ML-r²SCAN gives LiBe₂GaTe₄ [I-42m] a predicted band gap of 1.7 eV.